Hf$_2$NaN$_3$ in P$\bar{3}$m1, no. 164, (0001)-oriented surface by ML-r²SCAN -> surface energy γ 1.27 J m⁻²
monolayer HfSe2 on Mg(10-10) by ML-r2SCAN+rVV10 with HSE06 band edges (remark: this method failed a lab check) -> electron barrier height 0.16 eV
Ga$_7$USc$_3$ in Cmcm, no. 63 by ML-r²SCAN -> Drude plasma frequency 2.21 eV
Ta$_{12}$RuBi$_3$O$_{36}$ in P4/mmm, no. 123 by ML-r²SCAN -> incompressibility 207 GPa
a-Sn$_{0.8}$Ge$_{0.2}$O$_2$ on a GaN substrate by ML-r2SCAN with hybrid band edges (remark: a learned potential made the glass; this method failed a lab check) -> conduction-edge offset (Sn$_{0.8}$Ge$_{0.2}$O$_2$ relative to GaN) -1.01 eV
Al-Bi-O glass (cation ratio Al:Bi = 61:39) by ML-r2SCAN with HSE06's shift (remark: a learned potential made the glass; this method failed a lab check) -> predicted Tauc gap 3.78 eV
Co2Ga4O9 in C2/m by ML-r²SCAN -> shear modulus of elasticity 92 GPa
film of Rb$_2$Te (111) on AlN (11$\bar{2}$0) by ML-r2SCAN+rVV10 (remark: this method failed a lab check) -> separation work 0.38 J m⁻²
YSb in contact with Ga$_2$AsP (110) by ML-r²SCAN -> interfacial energy σ 0.41 J m⁻²
germanium zinc tin oxide glass (Ge$_{0.53}$Zn$_{0.37}$Sn$_{0.1}$O$_{1.63}$) by ML-r2SCAN+rVV10 (remark: a learned potential made the glass) -> Young's modulus of elasticity 79 GPa
R-3m NaInSe2(10-14) on Pm-3m KMgF3(100) by ML-r2SCAN+rVV10 with HSE06 band edges -> VBM of NaInSe$_2$ relative to KMgF$_3$ 4.33 eV
NiCr$_2$Hf$_2$GeO$_{10}$ in R3, no. 146 by ML-r²SCAN -> incompressibility 216 GPa